Surrogate-model predictions

| Formula | Space group | System | Theory | Remark | Result |
|---|---|---|---|---|---|
| alpha-Al2O3 | R-3c | nearest-neighbour configuration of one F atom in an interstitial position and Ti on the Al sublattice | ML-HSE06 | - | reaction energy gain for Ti_Al(+1) + F_i(+1) → Ti_Al–F_i(+2) -0.22 eV |
| elemental silicon-I | - | vanadium interstitial adjacent to substitutional aluminum | estimated HSE06 | shallow levels aren't counted | (+/0) CTL above the VBM 0.88 eV |
| BeO | - | O-site F with an adjacent O vacancy, q = +1, wurtzite | ML-predicted r2SCAN | - | hopping barrier for long-range diffusion 4.73 eV |
| wurtzite GaN | - | nearest-neighbour configuration of Si occupying one Ga site and one C atom in an interstitial position | estimated HSE06 | - | energy released by the reaction Si_Ga(+1) + C_i(0) → Si_Ga–C_i(+1) 0.4 eV |
| baddeleyite-type HfO2 | - | interstitial O atom as a nearest neighbour of the Hf vacancy | surrogate HSE06 | shallow levels aren't counted | (+1/0) level measured from the valence band maximum 1.06 eV |
| MgO | Fm-3m | complex of Li at a site normally held by Mg and Te substituting for O at nearest-neighbour separation | estimated HSE06 | shallow levels aren't counted | depth of the +2/+1 level below the CBM 5.55 eV |
| tetragonal SrTiO3 | I4/mcm | Li substituting for Ti beside In on the Sr site | estimated HSE06 | - | binding energy (positive if they attract) (In_Sr(+1) + Li_Ti(-1) → In_Sr–Li_Ti(0)) 0.25 eV |
| BN | F-43m | nearest-neighbour configuration of a single Cu interstitial and substitutional Ca on the B site | ML-predicted HSE06 | shallow levels aren't counted | energy of the 0/-2 transition above the valence band top 5.5 eV |